A fitted model's guesses for possibly hypothetical materials (not simulated directly)

Within an ML model of a learned potential, non-crystalline silicon magnesium yttrium oxynitride (Mg/(Si+Mg+Y) = 0.23, Y/(Si+Mg+Y) = 0.11, N/(N+O) = 0.36) is found to have a specific mass of 3.06 g/cc.